{"formula": "rhombohedral Mg2Zn7Se8O2", "sg": "R-3m", "case": "Se_{i} defect", "xc": "ML-r²SCAN with HSE06 band edges", "remark": "further charges may be stable", "transition level above valence band (+1/0) [eV]": 0.46}